Compound & Symmetry & Case & Functional & Remark & Result \\
\hline
Nb$_{2}$Pd$_{3}$Se$_{8}$ & Pbam, no. 55 & Br$_\text{Se}$ center, Δμ at the growth limit of lowest defect ΔH$_{f}$ & ML-r²SCAN with HSE06 band edges & further charges may be stable & defect formation energy at the valence band maximum (q = 0) 0.73 eV \\
Pt$_{2}$AgBa$_{9}$ & P6$_{3}$/mmc, no. 194 & - & ML-r²SCAN & - & resistivity × MFP, worst axis 52 ×10⁻¹⁶ Ω m² \\
P-3m1 Mg3Nb6O11(01-12) on I-42d CuInS2(110) & - & - & ML-r²SCAN+rVV10 with HSE06 band edges & - & CBO (film relative to the substrate) 0.49 eV \\
Cu$_{2}$ZnSnTe$_{3}$Se & Cm, no. 8 & - & ML-r²SCAN+rVV10 & - & Debye characteristic temperature from the first moment of the phonon spectrum 244 K \\
Mg$_{8}$Co$_{3}$Sb$_{2}$ & Cmmm, no. 65 & - & ML-r²SCAN & - & R at λ = 650 nm 51.3 % \\
YPt$_{2}$(100) on SrO(100) & - & - & ML-r²SCAN+rVV10 & - & interface dipole potential 2.69 eV \\
Ti$_{5}$Ir & Cmcm, no. 63 & - & ML-r²SCAN & - & calculated density 7.28 g/cm^3 \\
Rb$_{4}$ZnTe$_{5}$ & C2/c, no. 15 & - & ML-r²SCAN+rVV10 & - & conduction-band density-of-states effective mass 1.63 m_0 \\
Ba$_{5}$La$_{5}$CuSi$_{4}$O$_{20}$ & P1, no. 1 & - & ML-r²SCAN+U & - & predicted E$_{g}$^dir 2.68 eV \\
CaRh6Sb3Si & P-6m2 & - & ML-r²SCAN & - & Re(ε) at 633 nm 5.1 \\
NiZnV$_{4}$Te$_{12}$ & P1, no. 1 & - & ML-r²SCAN+U & - & transverse elastic wave velocity v$_{t}$ 1.52 km s⁻¹ \\
orthorhombic Rb2PdI3Cl & #38 & - & ML-r²SCAN with spin–orbit coupling & - & valence-band spin-splitting coefficient α 0.0862 eV Å \\